Estimates, from a fitted model

For each compound: ML-estimated formation enthalpy per atom [eV/atom]; ML-estimated melting point [K]; ML-estimated incompressibility [gigapascals]; ML-estimated Debye temperature [K]
PrZrF7 | -4.2 1200 43.7 316
AgSmF4 | -3.2 1100 83 278
Ca2Cl2O | -3.0 1400 45.3 324
Ca2FeO3 | -2.7 2000 111 500
Nd2Hf2Se7 (space group Fd-3m, #227) | -1.8 1800 70 229
Hf4SnC3 | -1.0 3000 197 424
Sr3SGe6 | -0.72 1200 50.1 267
CuBiO3 | -1.0 1100 54 274
Sr2Dy4Be3O11 | -3.5 2100 143 465
K2H2SeO5 | -1.4 660 23.0 268
ScI3 | -1.4 1000 13.9 134
K3XeF5 | -2.2 720 21.5 203
Dy2Pb2O7 | -2.3 1800 167 374
Sr2Zr9Zn4Sb16 | -0.72 1600 77 273
ZnSi2 (space group Fm-3m, #225) | 0.08 880 82 388
Co4Ge11 | -0.12 1000 123 398
K2CsErF6 | -3.6 1200 32.4 250
BiAg | 0.03 630 49.6 120
RbSrF3 (rubidium strontium fluoride) | -3.7 1400 42.7 295
FeAg2SiSe4 (space group I-42m, #121) | -0.37 1000 55 195
MnAs0.9196Sb0.0484 | -0.30 1200 36.4 287
CsHoF4 | -4.0 1200 43.1 238
RbTlHgCl4 | -1.3 570 15.2 120
GdGa3 | -0.58 1400 71 256
NaMgN | -0.54 1300 75 591
MgOsF6 | -2.6 880 22.4 297
Rb4NdAuBr10 | -1.6 770 13.3 123
LuSe4P | -0.9 1200 33.5 184
TiTa2 | -0.02 2200 151 210
Re9O26 | -1.5 1700 214 383
KCa2Pt3IO11 | -1.4 1400 83 310
Hf3Ir2S10 | -1.2 1700 47.7 229